Estimated by a model fitted to DFT

estimated r2SCAN+rVV10 gives CrO2(101)/InN(11-20) (remark: this method failed a lab check: work of separation) an interface separation energy of 1.51 J m⁻². estimated r2SCAN+rVV10 gives Fm-3m Al(111) on I41/amd TiO2(101) (remark: this method failed a lab check: work of separation) an interface separation energy of 0.95 J m⁻². estimated r2SCAN+rVV10 predicts that Nb2Se(001)/Ba2ZnSb2(010) (remark: this method failed a lab check: work of separation) has an interface separation energy of 0.7 J m⁻². estimated r2SCAN+rVV10 predicts that the Re(0001)/GeO2(0001) (quartz structure) interface (remark: this method failed a lab check: a work of adhesion's change between two substrates) has a work of interfacial separation per unit area of 0.67 J m⁻². estimated r2SCAN+rVV10 predicts that TiH2(112)/ScPd3(110) has an interface separation energy of 2.76 J m⁻². estimated r2SCAN+rVV10 predicts that BiOBr(001)/SrSb2O6(10-12) has an interface separation energy of 0.31 J m⁻². estimated r2SCAN+rVV10 predicts that TbZn(110)/Na2S(111) (remark: this method failed a lab check: work of separation) has an interface separation energy of 0.67 J m⁻². estimated r2SCAN+rVV10 gives MgTe(10-10)/ZnF2(110) an interface separation energy of 0.87 J m⁻².